# Estimates from a network trained on simulations for materials that may not exist (not first-principles results)

Calculations on the junction between AlSb0.125As0.875 and Ga0.625Al0.375As, (110) orientation, at the in-plane lattice constant of Ge with ML-HSE06 + spin-orbit coupling yield an estimated band gap of the second layer of 1.8 eV. With ML-HSE06 + spin-orbit coupling, we obtain for In0.4375Ga0.5625As0.25P0.75/Si on InP(110) an estimated band gap of the second layer of 0.44 eV. Calculations on the junction between Al0.9375In0.0625N and InAs, (0001) orientation, at the in-plane lattice constant of AlN with ML-HSE06 + spin-orbit coupling yield an estimated band gap of the second layer of 0.38 eV. With ML-HSE06 + spin-orbit coupling, we obtain for the junction between MgS and Ga0.6875In0.3125P, (001) orientation, at the in-plane lattice constant of In0.25Ga0.75As an estimated band gap of the second layer of 1.7 eV.